- LuRbSe₂ [R-3m, #166], temperature: 300 K: ML-r2SCAN+rVV10 isotopically pure lattice thermal conductivity 4 W/(m K)
- C₅H₄N₂O₅Sr [P2₁/c, #14], temperature: 300: ML-r²SCAN mean lattice thermal conductivity with one isotope of each element at 300 K by the Boltzmann equation in r2SCAN 1.7 W/(m K)
- Li16Fe8CrB7O32 [P1], at 300 K: ML-r2SCAN+U isotopically pure lattice thermal conductivity 7 W/(m K)
- skutterudite CeP₁₂Ru₄, temperature: 300 K: ML-r²SCAN isotopically pure lattice thermal conductivity 16 W/(m K)
- CuLiSe₄SnSr [Cm, #8], temperature: 300 K: ML-r²SCAN isotopically pure lattice thermal conductivity 1.1 W/(m K)
- WP2O8 [C2/c], at 300 K: ML-r²SCAN isotopically pure lattice thermal conductivity 4 W/(m K)
- B₄O₇Sn [Cmcm, #63], temperature: 300 K: ML-r²SCAN isotopically pure lattice thermal conductivity 8 W/(m K)
- AsCsGeSe [P6₃mc, #186], temperature: 300: ML-r²SCAN mean lattice thermal conductivity with one isotope of each element at 300 K by the Boltzmann equation in r2SCAN 1.2 W/(m K)
- O₆Si₂SnSr [I4₁/a, #88], temperature: 300 K: ML-r²SCAN isotopically pure lattice thermal conductivity 1.4 W/(m K)
- CdIn₂O₆Sn [Ibca, #73], temperature: 300: ML-r²SCAN mean lattice thermal conductivity with one isotope of each element at 300 K by the Boltzmann equation in r2SCAN 6 W/(m K)
- S₈Si₃Sn [P-1, #2], temperature: 300 K: ML-r2SCAN+rVV10 isotopically pure lattice thermal conductivity 2.7 W/(m K)
- Zn2V2O7 [P-1], at 300 K: ML-r²SCAN isotopically pure lattice thermal conductivity 2.4 W/(m K)